Estimates, from a fitted model

# ML-estimated band gap E_g [eV]; ML-estimated enthalpy of formation from the elements [eV/atom]
Er0.08Fe3.92CoNiO8 | 1.68 -1.65
S2Ir0.85W0.15O3 | 2.07 -1.01
TiO1.94F0.06 | 3.28 -3.29
ErZnNO | 2.96 -2.07
Pr5As2S9Cl3 (Pbcm) | 2.50 -1.81
BaLaZnSe3 (Cmcm) | 2.38 -1.90
Ba2TbTaO6 (P2_1/c) | 4.32 -3.49
La4Ir4CO15 | 0.86 -2.24